Machine-learning estimates, not calculations

formula & symmetry & case & theory & result \\
\hline
alpha-quartz germanium(IV) oxide & - & silver–tin complex (Ag$_\text{Ge}$–Sn$_\text{Ge}$) & ML-estimated hybrid DFT (HSE06) & E$_{bind}$ for (Ag$_\text{Ge}$–Sn$_\text{Ge}$)$^{0}$ from Ag$_\text{Ge}^{0}$ + Sn$_\text{Ge}^{0}$ (positive means attraction) 0.33 eV \\
monoclinic hafnium(IV) oxide & - & copper–titanium complex (Cu$_\text{Hf}$–Ti$_\text{Hf}$) & ML-hybrid DFT (HSE06) & E$_{bind}$ for (Cu$_\text{Hf}$–Ti$_\text{Hf}$)$^{+}$ from Cu$_\text{Hf}^{+}$ + Ti$_\text{Hf}^{0}$ (positive means attraction) 0.29 eV \\
C & Fd-3m & interstitial Fe next to interstitial H & ML-hybrid DFT (HSE06) & E$_{bind}$ for (Fe$_\text{i}$–H$_\text{i}$)$^{+}$ from Fe$_\text{i}^{+}$ + H$_\text{i}^{0}$ (positive means attraction) 1.93 eV \\
α-gallium mononitride & - & fluorine–rhenium complex (F$_\text{N}$–Re$_\text{Ga}$) & ML-estimated hybrid DFT (HSE06) & E$_{bind}$ for (F$_\text{N}$–Re$_\text{Ga}$)$^{3+}$ from F$_\text{N}^{2+}$ + Re$_\text{Ga}^{+}$ (positive means attraction) -0.96 eV \\